README: all listed values are machine-learned estimates of what the stated method would give and should not be cited as calculations or measurements. Some random noise has been added.

For the B_Ge-Sn_Si associate in zinc-blende SiGe (F4̄3m, alloy with ordered site occupancy), surrogate hybrid DFT (HSE06) gives the binding energy (positive if they attract) (between neutral defects) as 0.3 eV.
Surrogate hybrid DFT (HSE06) puts the association energy (neutral defects, energy released on pairing) for the Pt–Sr complex (Pt(Ge)–Sr(Ge)) in diamond-cubic germanium at 1.5 eV.
What does surrogate hybrid DFT (HSE06) give for the association energy (isolated defects minus complex) for neutral pair from neutral constituents of the Sn(Ge)–Sr(Si) complex in zinc-blende Si0.5Ge0.5 (alloy with ordered site occupancy)? -0.12 eV.
Next is a complex of substitutional Ni and a Sc interstitial defect (Ni_{Si}–Sc_{i}) in Si-I, where surrogate hybrid DFT (HSE06) puts the binding energy Eb (neutral pair from neutral constituents, positive if bound) at about 2.32 eV.
For the Eb (energy cost of separating the pair) for neutral defects of Bi on Si's site next to W on Si's site in diamond cubic Si (Fd-3m), surrogate hybrid DFT (HSE06) yields 1.9 eV.
The entry for substitutional Sc complexed with interstitial Ti (Sc_Si–Ti_i) in diamond cubic silicon records the surrogate hybrid DFT (HSE06) binding energy of the complex (neutral pair from neutral constituents, positive = bound) as 2.2 eV.
If you need the association energy (neutral pair from neutral constituents, energy cost of separating the pair) for a Re–Ta defect pair (Re(Ge)–Ta(i)) in zinc-blende Si0.5Ge0.5 (an ordered alloy), surrogate hybrid DFT (HSE06) gives about 2.2 eV.
Method: surrogate hybrid DFT (HSE06); property: full dissociation energy (cost of separating the cluster into a vacancy and individual dopants, all neutral); structure: a vacancy whose nearest neighbours include two Bi and one In in diamond-cubic Ge (Fd-3m); value: about 4.1 eV.
For a system consisting of the Be–Cu complex (Be_Si–Cu_Ge) in zinc-blende Si₀.₅Ge₀.₅ (ordered alloy phase), the surrogate hybrid DFT (HSE06) Eb for neutral pair from neutral constituents (energy cost of separating the pair) is about 0.5 eV.
Note on Zr at an interstitial site added to a single Sb3V defect in silicon (Si): trapping energy (energy released when the neutral cluster binds one more neutral interstitial) with surrogate hybrid DFT (HSE06) is 2.0 eV.
Next is the H interstitial complexed with the Ru interstitial in zinc-blende Si0.5Ge0.5 (modeled as an ordered alloy), where surrogate hybrid DFT (HSE06) puts the binding energy (positive if they attract) (between neutral defects) at 1.3 eV.
Using surrogate hybrid DFT (HSE06), we find that the Eb (positive = bound) for neutral defects for the (Sc_{i}–Sn_{Si}) defect complex in diamond cubic Si is 0.44 eV.
